| compound | space group | case | functional | result |
|---|---|---|---|---|
| Ca5CSe4 | I4/m | (001) surface | ML-DFT (r2SCAN) | adsorption energy of N by r2SCAN -0.51 eV |
| rhombohedral Hf3O2 | R-3c, No. 167 | (01-12) surface | ML-DFT (r2SCAN) | adsorption energy of H by r2SCAN -1.08 eV |
| orthorhombic LuPtB3 | Cmcm, No. 63 | (010) surface | ML-RPBE | adsorption energy of H by RPBE -0.54 eV |
| monoclinic Hf2TiTe4 | C2/m, No. 12 | (021) surface | ML-BEEF-vdW, on RPBE's structures | adsorption energy of OOH by BEEF-vdW 2.20 eV |
| MnAl2Te4 | R-3 | (10-10) surface | an ML model of the study of adsorption in HSE06+D4 (starting from r2SCAN+rVV10's structures) | adsorption energy of S by HSE06+D4 -0.28 eV |
| PuZrSi6O12 | C2 | (10-1) surface | an ML model of the study of adsorption in HSE06+D4 (starting from r2SCAN+rVV10's structures) | adsorption energy of CO by HSE06+D4 -1.19 eV |
| triclinic Sn9Sb6OIr2 | P1, No. 1 | (001) surface | ML-RPBE | adsorption energy of C by RPBE 3.64 eV |
| orthorhombic BeZnSiO4 | C2221, No. 20 | (010) surface | ML-RPBE | adsorption energy of H by RPBE 1.00 eV |